Surrogate-model predictions

Q: What does estimated r2SCAN+rVV10 give for P4/mmm MnPt(110) on P4/mmm PdHg(101)?
A: The work per unit area to separate the interface into two free surfaces is 2.67 J/m².

Q: What does estimated r2SCAN+rVV10 give for an orthorhombic PdGe (011)/fcc Pt (100) stack?
A: The work per unit area to separate the interface into two free surfaces is 3.59 J/m².

Task: estimate the estimated r2SCAN+rVV10 result for Ag (111) bonded to Ta2C (0001) (remark: this method has passed no lab check, and failed one on pairs that react).
Answer: reversible work per unit area to separate the interface into two free surfaces 3.28 J/m²

Task: estimate the estimated r2SCAN+rVV10 result for a cubic MgPd (100)/tetragonal MoO2 (001) stack.
Answer: work per unit area to separate the interface into two free surfaces 2.1 J/m²

Task: estimate the estimated r2SCAN+rVV10 result for a tetragonal Sm2O2Te (103)/orthorhombic LaYO3 (100) stack.
Answer: work per unit area to separate the interface into two free surfaces 1.26 J/m²

Task: estimate the estimated r2SCAN+rVV10 result for a fluorite-type NiSi2 (110)/hexagonal Ru (0001) stack.
Answer: work per unit area to separate the interface into two free surfaces 4.26 J/m²

Q: What does estimated r2SCAN+rVV10 give for a rhombohedral MoB2 (01-12)/pyrochlore Bi2Ru2O7 (111) stack?
A: The work per unit area to separate the interface into two free surfaces is 2.82 J/m².

Q: What does estimated r2SCAN+rVV10 give for Pm-3m FeCo(110) on F-43m BAs(110) (remark: this method failed a lab check: work of separation)?
A: The work per unit area to separate the interface into two free surfaces is 2.99 J/m².

Q: What does estimated r2SCAN+rVV10 give for a cubic LaPt2 (100)/cubic HoTe (100) stack?
A: The work per unit area to separate the interface into two free surfaces is 1.86 J/m².

Task: estimate the estimated r2SCAN+rVV10 result for a tetragonal MnIr (112)/hexagonal YCu5 (10-10) stack.
Answer: work per unit area to separate the interface into two free surfaces 3.41 J/m²

Task: estimate the estimated r2SCAN+rVV10 result for an orthorhombic ScAlN2 (010) [wurtzite (10-10)]/monoclinic TiS3 (001) stack.
Answer: work per unit area to separate the interface into two free surfaces 0.87 J/m²

Task: estimate the estimated r2SCAN+rVV10 result for a cubic KCl (100)/tetragonal KGa3 (112) stack.
Answer: work per unit area to separate the interface into two free surfaces 0.31 J/m²